| crystal | space group | system | method | remark | result |
|---|---|---|---|---|---|
| Hf5RhN6 | C2/m | - | ML-PBEsol | - | G-modulus 139 GPa |
| Si₀.₄₄Al₀.₂₈Ti₀.₁₅B₀.₁₃O₁.₇₉₅ glass | - | - | ML-r2SCAN with HSE06's shift | a learned potential made the glass; this method failed a lab check | predicted Tauc-plot optical bandgap 4.6 eV |
| triclinic SrCoC₂O₆ | No. 2 | (1-11) facet, from the bulk band edges | ML-r2SCAN+U | - | valence band maximum below the vacuum level 5.9 eV |
| monoclinic Ru₅Al₄ZrEr₆Dy₂ | No. 12 | - | ML-r²SCAN | - | intraband plasma frequency 2.3 eV |
| K2Ba5F12 | P1 | - | ML-r2SCAN+rVV10 | - | predicted band-gap energy 6.5 eV |
| monoclinic Be₂HgTe₃Rh₂S₃ | No. 5 | - | ML-r²SCAN | - | G-modulus 40 GPa |
| Ta₀.₂₈Hf₀.₂₅B₀.₂₅Al₀.₂₂O₁.₉₀₅ glass | - | - | ML-r2SCAN+rVV10 | a learned potential made the glass | energy of formation ΔE_f -3.1 eV per atom |
| Sc₃RuC₄–AlN(10-10) interface | - | - | ML-r²SCAN | - | specific interfacial energy 1.7 J/m² |
| rhombohedral BiRb₃S₄ | No. 161 | - | ML-r²SCAN | - | G-modulus 7 GPa |
| NbAl3 on Si(001) | - | - | ML-r2SCAN with HSE06 band edges | this method failed a lab check | barrier height Φ_Bn 0.4 eV |
| trigonal MgSe | No. 164 | - | ML-r2SCAN+rVV10 | - | predicted band-gap energy 2.9 eV |
| B–C–H glass (47 at.% B, 42 at.% C and 11 at.% H, ρ = 1.727 g/cm³) | - | - | ML-r2SCAN+rVV10 | a learned potential made the glass | Young's modulus 153 GPa |